# Predictions of a model fitted to DFT for possibly hypothetical materials (not simulated directly)

ML-r2SCAN+rVV10 run on OsSi2S2 (P21/c) finished: Tr(κL)/3 of the isotopically pure material at 300 K (BTE, r2SCAN functional) = 25 W/m·K
ML-hybrid DFT (HSE06) run on amorphous Ge0.4Al0.38Mg0.13Ta0.09O1.725 (remark: a learned potential made the glass) finished: predicted Eg (with band tails) = 4.9 eV
ML-DFT (r2SCAN) run on Ca2RhSbO6 (R3) finished: electronic part of the relative permittivity (εel) = 5.4
ML-r2SCAN+rVV10 with HSE06 band edges run on cubic Rh(111) on orthorhombic BeO2H2(011), fit 3 (remark: this method failed a lab check) finished: n-type barrier height = 3.1 eV
ML-r2SCAN on a learned potential's paths run on RbBa2P5O15 (Pc), diffusion of interstitial Rb, ion charge: 2, path: the easiest finished: Em = 0.8 eV
ML-r2SCAN+rVV10 with HSE06 band edges run on Sn2O3 (R-3), Cl on O's site, in the growth that favours it most (remark: further charges may be stable) finished: formation energy (EF = Eg/2) = 1.6 eV
ML-r2SCAN+rVV10 run on RbHg2Br5 (P21/m), (10-2) face finished: specific surface energy = 0.2 J m-2
ML-DFT (r2SCAN) run on Ta4Ti3Ge6B4 (C222) finished: shear modulus of elasticity = 136 GPa
ML-DFT (r2SCAN) run on Ca2MnVO6 (P212121) (remark: without LO-TO splitting) finished: highest phonon wavenumber at q = 0 (without LO–TO splitting) = 798 cm⁻¹
ML-r2SCAN+U run on nickel chromate (Cmcm), at 300 K finished: isotopically pure κph = 13 W/m·K
ML-DFT (r2SCAN) run on LiB3O5 (P-4m2) finished: bulk modulus B0 = 145 GPa
ML-DFT (r2SCAN) run on Ca2Mg12In7 (P-3) finished: plasma energy ħω_p = 3.9 eV